Surrogate-model predictions

ML-DFT-HSE06 gives Ga on Al's site next to Sc on Al's site in α-Al2O3 [R-3c] a binding energy of the complex (positive if bound) for Ga_Al^0 + Sc_Al^0 -> (Ga_Al–Sc_Al)^0 of 0.04 eV. ML-DFT-r2SCAN predicts that interstitial palladium diffusion in HfO2 [#14] (monoclinic, net charge 0) has a migration barrier of 2.34 eV.